These calculated values have been blurred a little, so none is exact.

Checked the approximate HSE06 hybrid DFT binding energy (positive if they attract) (between neutral defects) for the complex formed by a C atom occupying an O lattice site and an Y atom occupying a Hf lattice site in monoclinic HfO$_{2}$ (No. 14) and got 3.11 eV.
[approximate HSE06 hybrid DFT] The binding energy (positive if they attract) (between neutral defects) for the complex formed by a F atom occupying an O lattice site and a Si atom occupying an Y lattice site in cubic Y$_{2}$O$_{3}$ is about 2.1 eV.
Next is the complex formed by a P atom occupying a Si lattice site and a P atom occupying a Si lattice site in zinc-blende SiC, where approximate HSE06 hybrid DFT puts the binding energy (positive if they attract) (between neutral defects) at about -0.6 eV.
In the case of Sn on Si's site next to interstitial H in alpha-quartz SiO2 (P3221), the binding energy (positive if they attract) (between neutral defects) from approximate HSE06 hybrid DFT is about 1.04 eV.
The approximate HSE06 hybrid DFT data give the binding energy (positive if they attract) (between neutral defects) for the complex formed by a Mg atom occupying a B lattice site and interstitial H in BN (No. 216) as 5.4 eV.
For the complex formed by a F atom occupying an O lattice site and a Si atom occupying a Zn lattice site in ZnO, the approximate HSE06 hybrid DFT binding energy (positive if they attract) (between neutral defects) is -1.48 eV.
